AlBe2Ga2ScSe8 in P21/c, Ga-site Mg (Mg(Ga))
functional: an ML model of the study of a defect (r2SCAN+rVV10, against HSE06's band edges)
remark: further charges may be stable
defect's formation energy in mid-gap, under the growth that favours it: 0.31 eV

Mg contact on GaSb(001)
functional: ML-r2SCAN meta-GGA
interface energy: 0.04 J/m²